The numbers that follow are not calculations or measurements: all are machine-learned estimates of what the specified method would give. Some random noise has been added.

According to ML-HSE06, the cumulative binding energy for a monovacancy with three Be substituted in its first shell in germanium (remark: all defects neutral) equals 2.2 eV.
ML-HSE06 predicts the neutral-interstitial binding energy for the defect in Si (Fd-3m) made by adding an interstitial C atom to a cluster of three Ga substituted next to a vacancy to be 4.8 eV.
Note that the ML-HSE06 neutral-state binding energy for substitutional Mn on the Ge site immediately neighbouring the N interstitial in SiGe is 2.3 eV.
Within the ML-HSE06 approximation, the binding energy of the added interstitial for a single SV defect in silicon after capturing an extra Nb atom between lattice sites (remark: all defects neutral) takes the value 2.83 eV.
For the N_Si substitutional defect and an extra Ta atom between lattice sites on neighbouring sites in silicon, the pair dissociation energy (energy needed to split the neutral pair into isolated neutral defects) at the ML-HSE06 level of theory is 2.0 eV.
The ML-HSE06 value of the pair binding energy for Ge with one Ag atom in place of a host Ge atom sitting right next to a single Mo atom replacing Ge (remark: all defects neutral) is 0.81 eV.
Applied to the N-on-Ge substitution immediately neighbouring an extra O atom between lattice sites in germanium, ML-HSE06 gives the binding energy (energy released when two neutral defects form a neutral pair) as about 1.28 eV.
In ML-HSE06, the neutral binding energy (referenced to the two isolated neutral defects, positive if pairing is favoured) associated with O on the Ge sublattice immediately neighbouring the Al_i defect in SiGe is 4.1 eV.
System: the nearest-neighbour pair of Ba at a site normally held by Ge and the Au-on-Ge substitution in SiGe (F-43m); functional: ML-HSE06; neutral binding energy (referenced to the two isolated neutral defects, positive if pairing is favoured): 1.3 eV.
Evaluating the interstitial trapping energy (energy before capture minus energy after, neutral charge states throughout) for Si containing F at an interstitial site attached to the vacancy-dopant cluster Be2V with ML-HSE06 gives 3.1 eV.
Q: What is the ML-HSE06 stepwise interstitial binding energy for a cluster of one Se substituted next to a vacancy in Ge (Fd-3m) after capturing a single Zr interstitial (remark: all defects neutral)? A: about 2.61 eV.
